{"compound": "YAl2ZnCu9", "space_group": "P1", "method": "ML-r²SCAN", "rigidity modulus [GPa]": 47.8}